ML-r2SCAN+rVV10 predicts that amorphous Ge₀.₄₅Ca₀.₃₃Ba₀.₂₂O₁.₄₅ (remark: a learned potential made the glass) has a dens. of 4.3 g/cm3.
ML-r2SCAN+rVV10 gives amorphous ZrSiYOxNy (Zr:Si:Y = 69:22:9, O:N = 78:22) (remark: a learned potential made the glass) a dens. of 4.9 g/cm3.
ML-r2SCAN+rVV10 predicts that amorphous Ta₀.₅₈W₀.₃₄Ga₀.₀₈O₂.₅₉ (remark: a learned potential made the glass) has a dens. of 6.4 g/cm3.
ML-r2SCAN+rVV10 predicts that amorphous Ga₂₄Ge₂₀Si₁₄Te₄₂ (remark: a learned potential made the glass) has a dens. of 5.1 g/cm3.
ML-r2SCAN+rVV10 predicts that amorphous Ta44Te50Se6 (remark: a learned potential made the glass) has a dens. of 9.2 g/cm3.
ML-r2SCAN+rVV10 gives amorphous Ge₄P₂₁Sb₃₇Te₃₈ (remark: a learned potential made the glass) a dens. of 5.5 g/cm3.
ML-r2SCAN predicts that amorphous C₂Fe₉₁La₇ (remark: a learned potential made the glass) has a dens. of 7.4 g/cm3.
ML-r2SCAN+rVV10 predicts that amorphous Ag₅Ge₅₃Te₄₂ (remark: a learned potential made the glass) has a dens. of 5.7 g/cm3.
ML-r2SCAN+rVV10 gives amorphous Al47Zr37Hf16 oxide (remark: a learned potential made the glass) a dens. of 5.3 g/cm3.
ML-r2SCAN+rVV10 predicts that amorphous Ti₀.₇₁Ta₀.₁₇Zn₀.₁₂O₁.₉₆₅ (remark: a learned potential made the glass) has a dens. of 5.0 g/cm3.
ML-r2SCAN+rVV10 gives amorphous Sn₀.₅Ga₀.₂₆Zn₀.₂₄O₁.₆₃ (remark: a learned potential made the glass) a dens. of 6.1 g/cm3.
ML-r2SCAN+rVV10 predicts that amorphous Te43Si29Ti28 oxide (remark: a learned potential made the glass) has a dens. of 4.2 g/cm3.
ML-r2SCAN+rVV10 predicts that amorphous Ta58Si35Ti7 oxide (remark: a learned potential made the glass) has a dens. of 5.5 g/cm3.
ML-r2SCAN+rVV10 gives amorphous Hf₀.₅₆Ta₀.₃₈Si₀.₀₆O₂.₁₉ (remark: a learned potential made the glass) a dens. of 8.3 g/cm3.
ML-r2SCAN+rVV10 gives amorphous As43Se43S14 (remark: a learned potential made the glass) a dens. of 4.1 g/cm3.
ML-r2SCAN+rVV10 predicts that amorphous Ga₀.₆₇B₀.₃₃O₁.₅ (remark: a learned potential made the glass) has a dens. of 4.2 g/cm3.